Machine-learning estimates, not calculations

Within surrogate r2SCAN+rVV10, Fm-3m DyH2(111) on Pm-3m TmMg(100) is found to have a separation work of 1.62 J m-2. P6/mmm MgB2(10-11) on Pm-3m PrCd(110) was studied in surrogate r2SCAN+rVV10, where its separation work equals 2.08 J m-2. R-3m GaGeTe(0001) on P63/mmc Sc2O2S(0001) was studied in surrogate r2SCAN+rVV10, where its separation work equals 0.26 J m-2. Within surrogate r2SCAN+rVV10, LiF(100) on top of SiSe$_2$(010) is found to have a separation work of 0.17 J m-2. Within surrogate r2SCAN+rVV10, NbAu$_2$(10$\bar{1}$0) on top of CuBSe$_2$(103) (remark: this method failed a lab check: work of separation) is found to have a separation work of 2.5 J m-2. Within surrogate r2SCAN+rVV10, P63/mmc Os(0001) on R-3m PtCoO2(0001) is found to have a separation work of 6.89 J m-2. zinc blende-structured BN(110) with a K(110) overlayer was studied in surrogate r2SCAN+rVV10 (remark: this method failed its lab check), where its ideal work of separation (W$_{sep}$) equals 0.91 J m-2. R-3m KErTe2(0001) on Pnma ThSe2(001) was studied in surrogate r2SCAN+rVV10, where its separation work equals 0.56 J m-2. Within surrogate r2SCAN+rVV10, Ni$_3$Sn$_4$(20$\bar{1}$) on top of MgI$_2$(0001) (remark: this method failed a lab check: work of separation) is found to have a separation work of 0.27 J m-2. YMg(100) on top of CdZnTe$_2$(001) [zincblende (100)] was studied in surrogate r2SCAN+rVV10 (remark: this method failed a lab check: work of separation), where its separation work equals 1.92 J m-2. Within surrogate r2SCAN+rVV10, S-terminated Ti$_2$SC(0001) with a CuZn(110) overlayer (remark: this method has passed no lab check, and failed one on pairs that react) is found to have an ideal work of separation (W$_{sep}$) of 1.4 J m-2. Within surrogate r2SCAN+rVV10, ZnSe$_2$(100) on top of Sr$_2$TiO$_4$(001) is found to have a separation work of 0.39 J m-2.